Machine-learning estimates, not calculations

Formula & Symmetry & System & Theory & Remark & Result \\
\hline
wurtzite GaN & P63mc & Hf_Ga-Ga_i pair & ML-HSE06 & shallow levels aren't counted & transition level below conduction band (+2/0) 0.37 eV \\
monoclinic HfO2 & - & Ta on the Hf site beside Fe replacing a Hf atom & surrogate HSE06 & shallow levels aren't counted & +1/0 level, VBM-referenced 0.9 eV \\
4H-SiC & - & Ti_C substitutional defect immediately neighbouring Ba substituting for Si & surrogate HSE06 & - & association energy for Ba_Si(0) + Ti_C(0) → Ba_Si–Ti_C(0) 2.22 eV \\
α-quartz SiO2 & - & nearest-neighbor pair of a lithium atom at an interstitial site and interstitial carbon & ML-HSE06 & shallow levels aren't counted & depth of the 0/-1 level below the CBM 3.38 eV \\
Si & Fd-3m & migration of interstitial indium, diamond-cubic, charge +3 & ML-r2SCAN & - & migration barrier 1.22 eV \\
crystalline InGaZnO4, with Ga and Zn ordered in rows & - & complex of Be replacing an In atom and a Sc atom occupying a Ga site & ML-HSE06 & - & stabilization energy of the pair in Be_In(0) + Sc_Ga(0) → Be_In–Sc_Ga(0) 0.23 eV \\
HfZrO4 & Pc & nitrogen at an oxygen site beside beryllium substituting for hafnium, an ordered alloy & estimated HSE06 & - & charge-conserving binding energy for Be_Hf(-2) + N_O(+3) → Be_Hf–N_O(+1) 2.96 eV \\
α-Al2O3 & - & Ti_Al substitution beside Fe substituting for Al & surrogate HSE06 & shallow levels aren't counted & +2/+1 transition level relative to the CBM (downward) 7.42 eV \\
zinc-blende GaAs & F-43m & aluminum on the gallium site paired with beryllium at a gallium site & estimated HSE06 & - & energy gain upon Al_Ga(0) + Be_Ga(-1) → Al_Ga–Be_Ga(-1) -0.02 eV \\
argutite (GeO2) & - & Ge vacancy immediately neighbouring one Na atom in place of a host Ge atom & ML-estimated HSE06 & - & complex binding energy with E_F at mid-gap 1.34 eV \\
fluorite CaF2 & - & single Sc atom replacing Ca next to a single C interstitial & ML-estimated HSE06 & shallow levels aren't counted & +3/+2 thermodynamic level (from VBM) 3.44 eV \\
β-Ga2O3 & - & extra, interstitial iron atom beside an extra, interstitial chlorine atom & surrogate HSE06 & - & charge-conserving binding energy for Cl_i(+1) + Fe_i(+2) → Cl_i–Fe_i(+3) -0.4 eV \\
wurtzite AlN & P63mc & complex of the Fe_Al substitutional defect and one Y atom in place of a host Al atom at nearest-neighbour separation & ML-HSE06 & shallow levels aren't counted & E_C − ε(+1/0) 5.05 eV \\